Estimates, from a fitted model

# ML-estimated bulk modulus [GPa]; ML-estimated formation enthalpy [eV per atom]; ML-estimated thermal conductivity [W/(cm K)]
Ta₃Se₅ = 67 -0.9 0.0290
La0.743Fe2.6Co1.4Sb12 = 90 -0.21 0.0158
Fe(MnSe₄)₂ = 41.1 -0.43 0.0134
C₃Ca₇O₁₅Ru = 91 -2.6 0.0233
SnTeS = 28.5 -0.34 0.0160
Pm-3m Eu0.97Sr0.03Pd3B0.32 = 129 -0.66 0.163
VNi = 187 -0.13 0.369
GeH11SeN6 = 19.5 -0.14 0.0182
NaNiPO₄ = 79 -2.2 0.0381
BaMnCoCuO₄ = 84 -1.8 0.0247
Sn3Se4 = 34.6 -0.41 0.0263
Nb2N3 = 313 -1.0 0.130
BaAl6 = 57 -0.20 0.248
Hg₀.₀₁Cd₀.₉₉Al₂S₄ = 45.6 -1.2 0.0217
BaP₃ = 40.2 -0.79 0.0196
Ba₂Te = 25.1 -1.4 0.0360